# Output of a DFT surrogate for real and hypothetical materials

- amorphous Ca0.8Lu0.2O1.1 on Ge7Sn: ML-r2SCAN with hybrid band edges (remark: a learned potential made the glass; this method failed a lab check) conduction band step from the semiconductor to the insulator 2.62 eV
- amorphous Sb21W16Te63: ML-r2SCAN+rVV10 (remark: a learned potential made the glass) energy of formation ΔEf -0.02 eV per atom
- a-La2O3–Al2O3 (96 mol% La2O3, 4 mol% Al2O3): ML-r²SCAN (remark: a learned potential made the glass) DC dielectric constant 26.3
- Pd5Ni5Fe5ScHf2 (#123), (201)-oriented surface: ML-r²SCAN specific surface energy 2.02 J/m²
- In(001)/monolayer SnSe2: ML-r2SCAN+rVV10 with HSE06 band edges (remark: this method failed a lab check) n-SBH 0.05 eV
- AgCo4InTe6Se2 (#2), Sr at the Ag position, growth conditions most conducive to defect formation: ML-r2SCAN+rVV10 with HSE06 band edges (remark: further charges may be stable) formation energy (EF = Eg/2) 2.05 eV
- TiZr3O8 (P-1), Ti and Zr on each other's sites, charge: 0: ML-r²SCAN ΔE for site exchange of a nearby atom pair -0.04 eV
- ZrSnCd2P4 (#82): ML-HSEsol total (electronic + ionic) dielectric constant 12.6
- Co4Mn (#160): ML-r2SCAN+rVV10 K0 190 GPa
- LiGa(110) (Fd-3m) contact to CuAlSe2(101) (I-42d), fit 3: ML-r2SCAN+rVV10 with HSE06 band edges (remark: this method failed a lab check) n-SBH 1.01 eV
- CuAlTe (P213): ML-r²SCAN plasma energy ħω_p 1.30 eV
- Ga2AgLiSe4 (#9): ML-r2SCAN+rVV10 mean linear CTE at room temperature 8.3 ppm/K